Machine-learning estimates, not calculations

{"compound": "wurtzite GaN", "space_group": "P63mc", "system": "Hf on Ga's site next to W on Ga's site", "method": "surrogate HSE06", "binding energy Eb for Hf_Ga• + W_Ga•• ⇌ (Hf_Ga–W_Ga)••• (positive if bound) [eV]": -0.77}
{"compound": "3C-SiC", "system": "carbon-site antimony adjacent to carbon-site indium", "method": "surrogate HSE06", "binding energy Eb for In_C′ + Sb_C• ⇌ (In_C–Sb_C)× (positive if bound) [eV]": 0.24}
{"compound": "alpha-quartz SiO2", "space_group": "P3221", "system": "Te on O's site next to interstitial K", "method": "ML-predicted HSE06", "remark": "shallow levels aren't counted", "transition level ε(+1/-1) measured down from the CBM [eV]": 1.72}
{"compound": "monoclinic ZrO2", "space_group": "P21/c", "system": "zirconium-site lithium adjacent to zirconium-site barium", "method": "surrogate HSE06", "binding energy Eb for neutral pair from neutral constituents (positive if bound) [eV]": 2.1}
{"compound": "cubic diamond (C)", "system": "interstitial nitrogen atom adjacent to gold at a substitutional site", "method": "ML-predicted HSE06", "binding energy Eb for Au_C′ + N_i× ⇌ (Au_C–N_i)′ (positive if bound) [eV]": 2.99}
{"compound": "hexagonal La2O3", "space_group": "P-3m1", "system": "lanthanum-site germanium adjacent to oxygen-site chlorine", "method": "estimated HSE06", "binding energy Eb for Cl_O• + Ge_La′ ⇌ (Cl_O–Ge_La)× (positive if bound) [eV]": 0.96}
{"compound": "zincblende GaP", "system": "V_P-mediated N_P diffusion, -1 charge state", "method": "ML-estimated r²SCAN", "migration barrier [eV]": 2.63}
{"compound": "rutile TiO2", "space_group": "P42/mnm", "system": "Ag on Ti's site next to As on Ti's site", "method": "estimated HSE06", "remark": "shallow levels aren't counted", "transition level ε(+1/0) measured from the VBM [eV]": 0.54}